Machine-learning estimates for known or invented materials (not simulated directly):

Ti14Al2N3O3 [Pm-3m] | ML-r2SCAN | ε″ (interband, 1 eV) 32
La<sub>3</sub>Y<sub>4</sub>Zn<sub>2</sub>Sn<sub>3</sub>IrPt<sub>2</sub> [Pmmm, No. 47] | ML-r2SCAN | ε″ (interband, 1 eV) 26
Ta<sub>4</sub>Al [C2/m, No. 12] | ML-r2SCAN | ε″ (interband, 1 eV) 47
Y<sub>6</sub>SnSe<sub>5</sub> [C2/m, No. 12] | ML-r2SCAN | ε″ (interband, 1 eV) 4.3
TaZn<sub>6</sub>Ge<sub>5</sub>Pt<sub>3</sub> [P4/nmm, No. 129] | ML-r2SCAN | ε″ (interband, 1 eV) 32
CeCdGa<sub>2</sub>Si<sub>5</sub>Pt<sub>3</sub> [Cm, No. 8] | ML-r2SCAN | ε″ (interband, 1 eV) 29
La<sub>3</sub>CoSi<sub>3</sub> [P-1, No. 2] | ML-r2SCAN | ε″ (interband, 1 eV) 28
Ni3AgAs3 [P3m1] | ML-r2SCAN+rVV10 | ε″ (interband, 1 eV) 34
BaCa4Pt5 [P4/mmm] | ML-r2SCAN | ε″ (interband, 1 eV) 40
PdSe3 [Cmcm] | ML-r2SCAN+rVV10 | ε″ (interband, 1 eV) 23
Sr<sub>7</sub>La<sub>2</sub>Mg<sub>3</sub>Pd<sub>21</sub> [R-3m, No. 166] | ML-r2SCAN | ε″ (interband, 1 eV) 33
ScTi<sub>2</sub>Zn [Cmcm, No. 63] | ML-r2SCAN | ε″ (interband, 1 eV) 38
LaHf6Sn2Pt11 [Immm] | ML-r2SCAN | ε″ (interband, 1 eV) 32
TaNi<sub>3</sub> [P6<sub>3</sub>/mmc, No. 194] | ML-r2SCAN | ε″ (interband, 1 eV) 28
CaZr<sub>4</sub>Zn<sub>6</sub>Sb<sub>4</sub>C<sub>4</sub> [P-31m, No. 162] | ML-r2SCAN | ε″ (interband, 1 eV) 16
Tc₂CrNbTi₂C₄ [I4mm] | ML-r2SCAN | ε″ (interband, 1 eV) 34